Surrogate-model predictions

| Compound | Method | Remark | Work of separation [J/m²] |
|---|---|---|---|
| I41/amd Zr9S2(001) on P4/nmm HfSiS(001) | estimated r2SCAN+rVV10 | - | 2.07 |
| TaN-ended TaN(11−21) (ε-TaN type) with an In(101) overlayer | estimated r2SCAN+rVV10 | this method has passed no lab check, and failed one on pairs that react | 1.84 |